formula & symmetry & system & method & surface energy [J/m2] \\
\hline
Bi2Hf4N3 & P-3m1 & (0001) surface & ML-r2SCAN & 0.1 \\
Ti7Zn(01-12) & R-3m & - & ML-r2SCAN & 2.0 \\
La3MoO6Br3(21-30) & P6_3/m & - & ML-r2SCAN+rVV10 & 0.6 \\
Li4AuGaGe2(1 1 2) & P-4m2 & - & ML-r2SCAN+rVV10 & 0.8 \\
YCuTeBa(1 1 0) & P2_1/c & - & ML-r2SCAN+rVV10 & 0.6 \\
CoZn2In & Pmmn & (110) surface & ML-r2SCAN & 1.0 \\
L12 NdPt3(1 1 1) & - & - & ML-r2SCAN & 1.4 \\
Zn35SbO36(0001) & P3m1 & - & ML-r2SCAN & 0.8 \\
La3Bi2Se(1 0 -1) & C2/m & - & ML-r2SCAN & 0.5 \\
CrTaN2 & P4/mmm & (110) surface & ML-LDA & 1.6 \\
Ga3Sn4Au3 & P-3m1 & (0001) surface & ML-r2SCAN & 0.4 \\
BiCo2GaO5(0 0 1) & Pbca & - & ML-r2SCAN & 0.7 \\
P2As3(1 0 4) & P-4m2 & - & ML-r2SCAN & 0.2 \\
Zn4SbSe2I(1 0 2) & I-42m & - & ML-r2SCAN & 0.3 \\
NbReSi(10-11) & P-62m & - & ML-r2SCAN & 2.6 \\
Ag3InHfO5(0 0 1) & C2/m & - & ML-r2SCAN & 0.9 \\
ZrSnSi(1 2 0) & Fdd2 & - & ML-r2SCAN & 1.4 \\
Tm3Cu3AlAu2(2 0 1) & Cmc2_1 & - & ML-r2SCAN & 1.3 \\
MgMn3In2Sb2S4(0 1 0) & P1 & - & ML-r2SCAN & 0.4 \\
Cu5Au2Ga & I4/mmm & (112) surface & ML-PBEsol & 1.4 \\
Ca2Au4Ga3(1 1 -4) & C2/m & - & ML-r2SCAN & 0.8 \\
Ti3Nb2MoB4 & Amm2 & (122) surface & ML-r2SCAN & 3.0 \\
FeCo6(3 1 -2) & C2/m & - & ML-r2SCAN & 2.5 \\
TlCd3 & Pmmn & (001) surface & ML-r2SCAN & 0.4 \\